Estimates from a network trained on simulations for materials that may not exist

When a RhAs/ZnS(001) Schottky junction is calculated with ML-r2SCAN with HSE06 band edges (remark: this method failed a lab check), the Schottky barrier height for electrons is 1.67 eV.

We ran ML-r2SCAN with HSE06 band edges on YGa6 on 6H-SiC(000-1) (remark: this method failed a lab check) and found that its Schottky barrier height for electrons is 2.24 eV.